Machine-learning estimates for known or invented materials (not simulated directly):

single-layer Bi2Se3 on an Al(110) electrode by ML-r2SCAN+rVV10 → Wad (unrelaxed) 1.12 J/m2
WK3F8 (Cmc21) by ML-r2SCAN+U → mh 27.5 m0
TbKSiO4 (Pna21), at 300 K by ML-r2SCAN → monoisotopic lattice thermal conductivity 2.22 W/(m·K)
Si2ON (P4/mmm), (100) face by ML-r2SCAN → work function 4.57 eV